Machine-learning estimates for known or invented materials (not calculations).

At the ML-r²SCAN+rVV10 level, double-layer CaC₄H₂O₄(H₂O)₂ (remark: this method failed a lab check) shows an energy per unit area required to separate the layers of 0.46 J/m².